compound, theory, remark, formation energy [eV/atom]
amorphous Al0.66Zn0.18Ba0.08B0.08O1.37, ML-r2SCAN+rVV10, a learned potential made the glass, -2.92